{"compound": "C15H16N2O3", "space_group": "P-1, triclinic", "method": "ML-r²SCAN", "hole mass [m_e]": 9.9}
{"compound": "non-crystalline As9S49Te42", "method": "ML-r2SCAN with HSE06's shift", "remark": "a learned potential made the glass; this method failed a lab check", "estimated Tauc gap [eV]": 0.81}
{"compound": "amorphous As81La19 oxide", "method": "an ML model of a learned potential", "density [g/cm³]": 4.13}
{"compound": "(100) Al2MoO6 surface", "space_group": "P42/mnm, tetragonal", "method": "ML-r²SCAN", "surface energy [J/m2]": 1.11}
{"compound": "Ga2IrMg6", "space_group": "P3m1, trigonal", "system": "(Ir_Mg + Mg_Ir) defect complex, charge: 0", "method": "ML-r²SCAN", "energy to exchange two nearby atoms [eV]": 1.79}
{"compound": "PH2I2", "space_group": "C2/m, monoclinic", "method": "ML-HSE", "estimated band gap [eV]": 2.49}
{"compound": "ZrTa4Ir5", "space_group": "P4/mmm", "method": "ML-r²SCAN", "estimated band gap [eV]": 0.00}
{"compound": "monolayer tin monoxide supported on tungsten(100)", "method": "ML-r2SCAN+rVV10 with HSE06 band edges", "remark": "this method failed a lab check", "electron barrier [eV]": 2.01}
{"compound": "monolayer bismuth oxyiodide supported on rhodium(100)", "method": "ML-r2SCAN+rVV10", "unrelaxed work of separation [J/m²]": 1.04}
{"compound": "monolayer lead iodide supported on rhenium(0001)", "method": "ML-r2SCAN+rVV10", "unrelaxed work of separation [J/m²]": 0.68}
{"compound": "Al2MgS4", "space_group": "Pnma, orthorhombic", "system": "N atom occupying a S lattice site (N_S)", "method": "ML-r2SCAN with HSE06 band edges", "remark": "further charges may be stable", "transition level above valence band (0/-1) [eV]": 0.87}
{"compound": "tungsten monoboride/zinc oxide (000-1)", "method": "ML-r2SCAN with HSE06 band edges", "remark": "this method failed a lab check", "electron barrier [eV]": -0.19}